{"formula": "AgPd6Se3N2", "sg": "Pm", "xc": "ML-r²SCAN", "bulk modulus [GPa]": 116}